Estimates, from a fitted model

Table. ML-estimated compression modulus [gigapascals].
As2S0.6Se2.4 = 16
Al4C5 (Pbam) = 180
Cu3S4 (copper sulfide) = 65
Ta3Si2 (tantalum silicide) = 230
AlS (aluminum sulfide) = 32
CeCo2B2C = 180
Ti3Si0.58Ge0.42C2 (P63/mmc) = 170
Cr2BiC (chromium bismuth carbide) = 120
Zr-Zn-Sn compound ZrZnSn = 90
TcSnCl6 (technetium tin chloride) = 12
Cu1.3Ag0.7F5 (copper silver fluoride) = 35
Y-Gd compound Y3Gd2 = 40
BaTl2O4 (barium thallium oxide) (Cmcm, No. 63) = 110
Pd0.9Ga0.1 = 190
Ho2Se3 = 60
Fe0.9Pd0.1 = 150
Sr4Mg3Sb2F24 = 51
NF6CoC6SbO3 = 10
Sr10Si7NiO25 = 100
Mo3Sb4.82Te2.18 = 110
Ba2RbSmS4 (barium rubidium samarium sulfide) = 42
FeIn2O4 = 160
Cd0.01Zn0.99 = 65
Ca2SWO6 = 69
CrC2Cl5 = 14
NiH2SeO5 = 54
Ho2Te3 (holmium telluride) = 44
Rb2SBr6 (Fm-3m) = 16
AgKS (silver potassium sulfide) = 33
Cs2SBr6 = 13
Fe3P0.64S0.36 = 150
VGdMn2 = 78